Estimated by a model fitted to DFT

Compound	Functional	Interface separation energy [J/m^2]
Co2Si-type Ni₂Ge (001) with a hexagonal Ru (101̄0) overlayer	surrogate r²SCAN+rVV10	4.33